Neural-network predictions for known or invented materials

Formula; Functional; Remark; Result
Pt/c-BN(001); ML-r2SCAN with HSE06 band edges; this method failed a lab check; n-type Schottky barrier height 3.46 eV
junction between Al0.5Ga0.5As0.8125P0.1875 and Ga0.0625In0.9375P on AlAs0.75P0.25(001); ML-HSE06+SOC; this method failed a lab check; valence-band edge of the first layer above that of the second layer -0.05 eV